Crystal & Space group & Functional & ρλ along the worst axis [×10⁻¹⁶ Ω m²] \\
\hline
Sr$_{2}$Ca$_{2}$La$_{3}$Zr$_{10}$Zn$_{3}$ & P4/mmm, no. 123 & ML-r2SCAN & 101 \\